Estimated by a model fitted to DFT

At the ML-r²SCAN+rVV10 level, Pnma CaZrO3(001) on P-4m2 Ga2AsP(100) [zincblende (110)] shows an interfacial work of separation of 1.2 J m-2.
According to ML-r²SCAN+rVV10, cubic RbCaF$_3$ (110)/tetragonal Si$_3$Ge (112) [diamond structure (110)] has an interfacial work of separation of 1 J m-2.
At the ML-r²SCAN+rVV10 level, the rock salt-structured HfN (001)/Cu (001) interface (remark: this method has passed no lab check, and failed one on pairs that react) shows an interfacial work of separation of 2.7 J m-2.
At the ML-r²SCAN+rVV10 level, tetragonal ZrH$_2$ (112)/cubic GaAs (110) (remark: this method failed a lab check: work of separation) shows an interfacial work of separation of 1.5 J m-2.